Neural-network predictions:

According to ML-r2SCAN+rVV10, PbFCl-type NdSF (001) covered by C15 YRh₂ (100) (remark: this method failed a lab check) has an ideal work of separation (W_sep) of 1.90 J/m².